A fitted model's guesses (not first-principles results).

formula & theory & unrelaxed work of separation [J/m²] \\
\hline
ML WS2/TiSe2 interface & ML-r2SCAN+rVV10 & 0.3 \\
ML BiOCl/Mo(110) interface & ML-r2SCAN+rVV10 & 0.9 \\
ML GeSe/Mo(110) interface & ML-r2SCAN+rVV10 & 4.1 \\
ML α-In2Se3 (octahedral In down)/NbS2 interface & ML-r2SCAN+rVV10 & 0.3 \\
ML ZrS3/Sc(0001) interface & ML-r2SCAN+rVV10 & 6.3 \\
ML α-In2Se3 (octahedral In down)/graphite interface & ML-r2SCAN+rVV10 & 0.3 \\
monolayer MoSSe (Se side down) on Cd(10-10) & ML-r2SCAN+rVV10 & 0.4 \\
ML antimonene/NbN(100) interface & ML-r2SCAN+rVV10 & 1.4 \\
ML GaS/Mo(111) interface & ML-r2SCAN+rVV10 & 2.6 \\
ML HfSe2/In(001) interface & ML-r2SCAN+rVV10 & 0.4 \\
ML WSi2N4/ZrSiTe interface & ML-r2SCAN+rVV10 & 0.3 \\
monolayer MoTe2 on MoSi2(110) & ML-r2SCAN+rVV10 & 0.9 \\
ML InSe/ZrTe2 interface & ML-r2SCAN+rVV10 & 0.3 \\
ML Sb2Te3/Sb(01-12) interface & ML-r2SCAN+rVV10 & 0.4 \\
ML WSe2/VS2 interface & ML-r2SCAN+rVV10 & 0.3 \\
ML ZrS3/PdBi2 interface & ML-r2SCAN+rVV10 & 0.4 \\
monolayer MoS2 on NiAl(110) & ML-r2SCAN+rVV10 & 0.8 \\
monolayer SnO on CuZn(110) & ML-r2SCAN+rVV10 & 0.9 \\
monolayer WSi2N4 on TaN(100) & ML-r2SCAN+rVV10 & 0.8 \\
monolayer TiS3 on VSe2 & ML-r2SCAN+rVV10 & 0.3 \\
ML PdSe2/Re(0001) interface & ML-r2SCAN+rVV10 & 4.0 \\
ML BiOBr/Ni(110) interface & ML-r2SCAN+rVV10 & 0.8 \\
monolayer GaTe on PtTe2 & ML-r2SCAN+rVV10 & 0.2 \\
ML HfSe2/Zn(0001) interface & ML-r2SCAN+rVV10 & 0.5 \\
ML MoSe2/Zr(0001) interface & ML-r2SCAN+rVV10 & 2.2 \\
monolayer α-In2Se3 (tetrahedral In down) on Ga(010) & ML-r2SCAN+rVV10 & 0.5 \\
ML PbI2/Ir(111) interface & ML-r2SCAN+rVV10 & 0.4 \\
monolayer WSi2N4 on Td-WTe2 & ML-r2SCAN+rVV10 & 0.3 \\
ML MoSi2N4/Mo(110) interface & ML-r2SCAN+rVV10 & 0.9 \\
ML MoSi2N4/Pt(100) interface & ML-r2SCAN+rVV10 & 0.6 \\
ML ZrS2/Rh(111) interface & ML-r2SCAN+rVV10 & 1.9 \\
ML ZrSe2/Pt3Sn(111) interface & ML-r2SCAN+rVV10 & 1.0 \\